These calculated values have been blurred a little, so none is exact

1. monoclinic HfO2, Mg_Hf-F_i pair: approximate HSE06 (remark: Mg_Hf–F_i(-1) can rearrange into a lower defect; Mg_Hf–F_i can rearrange into a lower defect; the host may rearrange around F_i(0); F_i can rearrange into a lower defect) binding energy with pair and constituents neutral 0.59 eV